ML estimates (not calculations)

ML-r2SCAN+rVV10 gives TlYTe2 in R-3m (at 300 K) an isotopically pure lattice thermal conductivity of 1.34 W m-1 K-1. ML-HSE06 with spin–orbit coupling predicts that the InP/Mg0.875Hg0.125Se interface on AlP0.375Sb0.625(110) (remark: this method failed a lab check) has a hole barrier from InP into Hg0.125Mg0.875Se of 0.99 eV.